# Values estimated by a neural network for known or invented materials (not simulated directly)

| Formula | Symmetry | Method | Remark | top zone-centre optical mode [cm^-1] |
|---|---|---|---|---|
| BaDy$_{2}$CaO$_{5}$ | Pnma | ML-r2SCAN | without LO-TO splitting | 612 |